Rough figures, taken from calculations and perturbed at random.

[approximate HSE06 hybrid DFT] The energy at the top of the highest solute-atom jump for the nitrogen–vacancy pair moving on the silicon sublattice in 4H-SiC (q = -2, unpaired electrons: 1) is 4.90 eV.
In the approximate r2SCAN+rVV10 with HSE06 band edges description of the WSTe/MoSeS vdW heterojunction (remark: unreliable, as it has next to no gap), the CBM of WSTe relative to MoSeS is about 1.3 eV.
The upper limit of the migration energy for three-dimensional diffusion that approximate r2SCAN meta-GGA assigns to diffusion of interstitial gallium in hexagonal La2O3 (q = +3) (remark: The lowest form's or the saddle's largest moves, in the smaller cell and then in HSE06, add up to over 0.8 Å, so HSE06's value is less sure) is 2.75 eV.
As for Sn_Ga or Sn_In at the In0.5Ga0.5As/InP(001) interface (1.43×10¹⁴ cm⁻²), the bulk-to-interface segregation energy ΔE_seg (In0.5Ga0.5As bulk reference) with approximate r2SCAN meta-GGA comes out at about 0.0 eV.
For Ca on Zr's site next to Sc on Zr's site in monoclinic ZrO2 (P21/c) (remark: the host may rearrange around Ca_Zr–Sc_Zr(-1); the host may rearrange around Ca_Zr(0)), the binding energy (> 0 is attractive) for Ca(Zr)^× + Sc(Zr)′ -> (Ca(Zr)-Sc(Zr))′ expected from approximate PBE0 is 0.56 eV.
The (2+/0) thermodynamic transition level above the valence band edge for O on P's site next to S on P's site in zinc-blende InP (F-43m) (remark: the host may rearrange around O_P–S_P(0)), according to approximate HSE06 hybrid DFT, is 0.94 eV.
Here the impurity energy at the interface relative to the Si interior for Zn in place of Ge or Si at the interface of Ge on Si(001) (1.69×10¹⁴ per cm²) is given by approximate r2SCAN meta-GGA as -0.81 eV.
Property: solute segregation energy at the strongest trapping site; system: Tc in the Au matrix (T = 500 K); approximate r2SCAN meta-GGA value: -0.50 eV.
For a Σ5(310) grain boundary in W with O in hole 1, we find the approximate r2SCAN meta-GGA average segregation energy per defect to be -3.4 eV.
Result for Au migration by the vacancy mechanism in Al (Fm-3m, fcc, on Al's site, paired with a vacancy of Al), approximate r2SCAN meta-GGA level, Eb (solute–vacancy, positive = attractive): about 0.14 eV.
Within approximate r2SCAN+rVV10 with HSE06 band edges, the VBM of ZrNI relative to CaFI for CaFI on ZrNI (remark: this method failed a lab check: barrier for holes) comes to 1.7 eV.
The approximate r2SCAN meta-GGA functional places the upper limit of the migration energy for three-dimensional diffusion for S migration by the vacancy mechanism in WSe2 (P63/mmc, bulk 2H, on Se's site, paired with a vacancy of Se, charge 0) at about 5.41 eV.
The predicted 3D migration barrier for Zn migration by the vacancy mechanism in TaC (Fm-3m, rock-salt, on Ta's site, paired with a vacancy of Ta) (remark: The lowest form has the vacancy as far from the guest as the definition allows, so they may repel, and be kept together only by the definition), using approximate r2SCAN meta-GGA, is about 4.60 eV.
